Estimates from a network trained on simulations for possibly hypothetical materials (not simulated directly)

compound, space group, case, method, result
LiCr(SbO₄)F (0 0 1) surface, "P1̄, No. 2", -, an ML model of the study of adsorption in HSE06 (starting from r²SCAN's structures), adsorption energy of H by HSE06 -1.20 eV
CuInSeS, R3m, (0001) surface, ML-RPBE, adsorption energy of H by RPBE 0.72 eV
YNp₄Si₁₀Tc₆Pt (1 1 4) surface, "I4₁/a, No. 88", -, ML-RPBE, adsorption energy of C by RPBE 1.87 eV
ScNiAl₂ (1 1 1) surface, "Cmcm, No. 63", -, ML-RPBE, adsorption energy of C by RPBE 1.71 eV
ReAg2Au5, P4/nmm, (001) surface, an ML model of the study of adsorption in HSE06+D4 (starting from r²SCAN's structures), adsorption energy of S by HSE06+D4 -0.32 eV
manganese metatitanate (0001) surface, "R3̄, No. 148", -, ML-r²SCAN, adsorption energy of CH3 by r2SCAN 1.17 eV
UIn₃Sb₂Te₂ (0 0 1) surface, "P4̄m2, No. 115", -, ML-RPBE, adsorption energy of H by RPBE 0.70 eV
SbTeAsPt2S, P-42m, (100) surface, an ML model of the study of adsorption in HSE06 (starting from r²SCAN+rVV10's structures), adsorption energy of O by HSE06 1.53 eV
Ga4Te4SO, P42/m, (101) surface, an ML model of the study of adsorption in HSE06 (starting from r²SCAN+rVV10's structures), adsorption energy of O by HSE06 1.72 eV
Hf6FeAs2, P-62m, (11-21) surface, an ML model of the study of adsorption in HSE06+D4 (starting from r²SCAN's structures), adsorption energy of S by HSE06+D4 -3.88 eV
CrMo₂Rh₂₄ (1 1 0) surface, "I4/mmm, No. 139", -, ML-RPBE, adsorption energy of OH by RPBE -0.14 eV
Fe₂AuAl (2 1 3) surface, "I4/mmm, No. 139", -, an ML model of the study of adsorption in HSE06+D4 (starting from r²SCAN+rVV10's structures), adsorption energy of CO by HSE06+D4 -1.55 eV
LaSb₂AuTe₂O₁₂ (0 0 1) surface, "P1̄, No. 2", -, an ML model of the study of adsorption in HSE06 (starting from r²SCAN's structures), adsorption energy of H2O by HSE06 -0.89 eV
Pb₂Pd₃O₉ (1 1 0) surface, "I23, No. 197", -, an ML model of the study of adsorption in HSE06 (starting from r²SCAN's structures), adsorption energy of NH3 by HSE06 -1.56 eV
Ta₂RuOsSb₂ (1 1 4) surface, "P4̄m2, No. 115", -, ML-RPBE, adsorption energy of S by RPBE -2.25 eV
Mn₄SbBi₃ (1 0 0) surface, "P4/n, No. 85", -, ML-r²SCAN, adsorption energy of H by r2SCAN -0.07 eV
Co₉Au₂Hg₂InSb₂ (0 1 0) surface, "Cmmm, No. 65", -, ML-RPBE, adsorption energy of O by RPBE 2.51 eV
Sr3Al8Co27Pd2Au8, P3m1, (01-12) surface, ML-r²SCAN, adsorption energy of H2O by r2SCAN -0.74 eV
Hf3WC4, R-3m, (10-11) surface, ML-r²SCAN, adsorption energy of OH by r2SCAN -2.33 eV
Ca₅HfAl₅ (112̄0) surface, "P6̄m2, No. 187", -, an ML model of the study of adsorption in HSE06 (starting from r²SCAN+rVV10's structures), adsorption energy of O by HSE06 -2.67 eV
MgZr₃C₂ (0001) surface, "P6₃/mmc, No. 194", -, ML-RPBE, adsorption energy of O by RPBE -3.23 eV
PrCoB (1 0 1) surface, "P4/nmm, No. 129", -, an ML model of the study of adsorption in HSE06 (starting from r²SCAN's structures), adsorption energy of S by HSE06 -3.26 eV
Cu₂GaAl (1 1 0) surface, "Fm3̄m, No. 225", -, ML-RPBE, adsorption energy of H by RPBE 0.14 eV
TiPoO4, P21212, (001) surface, ML-RPBE, adsorption energy of C by RPBE 4.45 eV
Co₂MnN₃ (0 1 0) surface, "Cc, No. 9", -, ML-RPBE, adsorption energy of H by RPBE -0.45 eV
Ca₂RuZnN (1 0 3) surface, "P4/mmm, No. 123", -, ML-RPBE, adsorption energy of H by RPBE -0.52 eV
Cs3MnO4, Imm2, (116) surface, an ML model of the study of adsorption in HSE06+D4 (starting from r²SCAN's structures), adsorption energy of OH by HSE06+D4 0.47 eV
FeAgCo₁₅Se₃₁ (0 0 1) surface, "P1, No. 1", -, ML-RPBE, adsorption energy of OH by RPBE 0.65 eV
Y₂Dy₅Pt₃ (1 0 0) surface, "Cmc2₁, No. 36", -, ML-r²SCAN, adsorption energy of H by r2SCAN -1.09 eV
Ti2NbCl3, C2/m, (100) surface, ML-r²SCAN, adsorption energy of H2O by r2SCAN -0.41 eV
Ti₆Ir₅Mn₂ (0 0 1) surface, "Pmmm, No. 47", -, ML-RPBE, adsorption energy of OH by RPBE -1.24 eV
CoNb₇ (2 1 1) surface, "Pmma, No. 51", -, ML-r²SCAN, adsorption energy of H by r2SCAN -1.10 eV